Machine-learning estimates, not calculations

crystal, functional, remark, work of separation [J/m²]
interface between calcium(111) and yttrium orthoaluminate (001), ML-r2SCAN+rVV10, this method failed a lab check: a work of adhesion's change between two substrates, 1.1
cubic indium antimonide (100) with a rhombohedral strontium cyanamide (01-12) overlayer, ML-r2SCAN+rVV10, -, 0.4
tetragonal TaNi₂(001) with a cubic tantalum nitride (100) overlayer, ML-r2SCAN+rVV10, -, 3.7
hexagonal LiPd(10-11) with a trigonal tantalum hemicarbide (0001) overlayer, ML-r2SCAN+rVV10, -, 3.4
Fd-3m LuIr2(110) on Cmcm LaRh(010), ML-r2SCAN+rVV10, -, 3.2
tetragonal tungsten trioxide (001) with a tetragonal iron platinum (100) overlayer, ML-r2SCAN+rVV10, this method failed a lab check: work of separation, 1.3
cubic TiRu(110) with a cubic rhodium(100) overlayer, ML-r2SCAN+rVV10, -, 5.5
Cmcm ZrSi(010) on Cmcm ZrSi2(001), ML-r2SCAN+rVV10, -, 2.5
tetragonal tin monoxide (001) with a cubic rhodium(110) overlayer, ML-r2SCAN+rVV10, this method failed a lab check: work of separation, 2.3
tetragonal ditungsten boride (211) with a cubic LaPd₃(100) overlayer, ML-r2SCAN+rVV10, -, 4.2
P63/mmc Hf(0001) on Fd-3m HfMo2(111), ML-r2SCAN+rVV10, -, 6
hexagonal yttrium disilicide (11-20) with a cubic zirconium dodecaboride (110) overlayer, ML-r2SCAN+rVV10, -, 2.5
orthorhombic ZnO₂H₂(001) with a hexagonal molybdenum monocarbide (11-20) overlayer, ML-r2SCAN+rVV10, this method failed a lab check: work of separation, 1.9
P2/c MgWO4(010) on Pnma ScAlO3(110), ML-r2SCAN+rVV10, -, 1.4
P6/mmm ThIr5(11-21) on Fd-3m YRh2(111), ML-r2SCAN+rVV10, -, 4.4
tetragonal CaZnF₄(101) with a hexagonal scandium diboride (0001) overlayer, ML-r2SCAN+rVV10, this method failed a lab check: work of separation, 2.9
cubic zirconium dodecaboride (100) with a hexagonal NbAu₂(11-20) overlayer, ML-r2SCAN+rVV10, -, 3.6
hexagonal Nb₃Se₄(10-10) with a cubic lanthanum dihydride (111) overlayer, ML-r2SCAN+rVV10, -, 1.4
cubic potassium(110) with a cubic zirconium dodecaboride (110) overlayer, ML-r2SCAN+rVV10, -, 1.4
Pm-3m TbHg(100) on F-43m BeSe(100), ML-r2SCAN+rVV10, this method failed a lab check: work of separation, 2.3
cubic TbMg(100) with a cubic VTc(111) overlayer, ML-r2SCAN+rVV10, -, 3.5
cubic platinum(100) with a cubic triiron silicide (110) overlayer, ML-r2SCAN+rVV10, -, 5.3
hexagonal YCuO₂(11-22) with an orthorhombic cadmium diphosphide (100) overlayer, ML-r2SCAN+rVV10, -, 0.8
interface between beryllium(0001) and TiAl-terminated Ti₃AlN(001), ML-r2SCAN+rVV10, "this method has passed no lab check, and failed one on pairs that react", 2.9